Surrogate-model predictions

According to ML-estimated HSE06, a Li–Li defect pair (Li_i–Li_i) in silicon-I has a binding energy (positive if they attract) (Li_i(+1) + Li_i(+1) → Li_i–Li_i(+2)) of -0.39 eV.
At the estimated HSE06 level, an In–F defect pair (In_Al–F_O) in rhombohedral lanthanum aluminate shows a binding energy (positive if they attract) (F_O(+1) + In_Al(+1) → F_O–In_Al(+2)) of 0 eV.
At the ML-HSE06 level, a W–Re defect pair (W_In–Re_Zn) in InGaZnO4 (IGZO) in P2/m (ordered alloy) shows a binding energy (positive if they attract) (Fermi level at mid-gap) of -1.67 eV.
According to ML-HSE06, a Ge–B defect pair (Ge_B–B_N) in h-boron nitride in P63/mmc has a binding energy (positive if they attract) (Fermi level at the valence band's top) of 0.79 eV.
According to ML-predicted HSE06, a H–vacancy defect pair (H_i–V_Si) in alpha-quartz silica in P3221 has a binding energy (positive if they attract) (Fermi level at the valence band's top) of 1.47 eV.
At the ML-predicted HSE06 level, a F–Al defect pair (F_S–Al_Mo) in molybdenite (molybdenum disulfide) in P63/mmc shows a binding energy (positive if they attract) (Al_Mo(-2) + F_S(0) → Al_Mo–F_S(-2)) of 1.71 eV.
According to surrogate HSE06, a Cu–Cr defect pair (Cu_i–Cr_i) in tetragonal strontium titanate has a binding energy (positive if they attract) (Fermi level at the host's own trapped hole's level) of -0.14 eV.
According to ML-estimated HSE06, a Si–Li defect pair (Si_Zr–Li_Zr) in monoclinic zirconia in P21/c has a binding energy (positive if they attract) (Li_Zr(0) + Si_Zr(0) → Li_Zr–Si_Zr(0)) of 1.12 eV.
At the ML-HSE06 level, a Sc–N defect pair (Sc_W–N_S) in 2H-tungsten disulfide in P63/mmc shows a binding energy (positive if they attract) (N_S(-1) + Sc_W(-1) → N_S–Sc_W(-2)) of -0.15 eV.
At the estimated HSE06 level, a N–Bi defect pair (N_Ge–Bi_Ge) in diamond-cubic germanium shows a binding energy (positive if they attract) (Bi_Ge(+1) + N_Ge(-1) → Bi_Ge–N_Ge(0)) of 1.32 eV.
At the ML-HSE06 level, Si on Al's site next to W on Al's site in alpha-Al2O3 in R-3c shows a binding energy (positive if they attract) (Si_Al(-1) + W_Al(-2) → Si_Al–W_Al(-3)) of 1.04 eV.
At the ML-HSE06 level, a K–Ca defect pair (K_Hf–Ca_Hf) in polar orthorhombic hafnium oxide in Pca21 shows a binding energy (positive if they attract) (Ca_Hf(0) + K_Hf(0) → Ca_Hf–K_Hf(0)) of 1.23 eV.